Task: estimate the ML-r2SCAN+rVV10 result for F and P on each other's sites in SrBe(PO4)F (Cc) (charge: 0).
Answer: antisite pair formation energy (nearby sites) 10.15 eV

Q: What does ML-r2SCAN+rVV10 give for the In–Te antisite pair in ClInO3Te (No. 14) (charge: 0)?
A: The antisite pair formation energy (nearby sites) is 2.38 eV.

Q: What does ML-r2SCAN give for the As–Cd antisite pair in AsCd (No. 61) (charge: 0)?
A: The antisite pair formation energy (nearby sites) is 2.20 eV.

Q: What does ML-r2SCAN give for Si and W on each other's sites in Y2W3Si5 (Ibam) (charge: 0)?
A: The antisite pair formation energy (nearby sites) is 2.65 eV.

Q: What does ML-r2SCAN+rVV10 give for the As–Sb antisite pair in ordered GaSb0.5As0.5 (No. 115) (charge: 0)?
A: The antisite pair formation energy (nearby sites) is -0.16 eV.

Task: estimate the ML-r2SCAN result for the N–O antisite pair in Ag3NO3Te (No. 161) (charge: 0).
Answer: antisite pair formation energy (nearby sites) 1.59 eV

Q: What does ML-r2SCAN give for Ti and Y on each other's sites in Y2Mg(SeO4)2(TiO3)2 (P-1) (charge: 0)?
A: The antisite pair formation energy (nearby sites) is 2.16 eV.

Task: estimate the ML-r2SCAN+rVV10 result for the Se–V antisite pair in Se7V5 (No. 12) (charge: 0).
Answer: antisite pair formation energy (nearby sites) 5.53 eV

Task: estimate the ML-r2SCAN result for the Nb–Ni antisite pair in Nb5Ni4Si4 (No. 87) (charge: 0).
Answer: antisite pair formation energy (nearby sites) 2.06 eV

Task: estimate the ML-r2SCAN result for the H–C antisite pair in C6H7N3O (No. 15) (charge: 0).
Answer: antisite pair formation energy (nearby sites) 0.86 eV

Q: What does ML-r2SCAN give for the La–Pd antisite pair in LaPd5 (No. 191) (charge: 0)?
A: The antisite pair formation energy (nearby sites) is 2.87 eV.

Task: estimate the ML-r2SCAN result for Mg and Zn on each other's sites in Sr9Mg2Zn4O14 (C2/m) (charge: 0).
Answer: antisite pair formation energy (nearby sites) -0.07 eV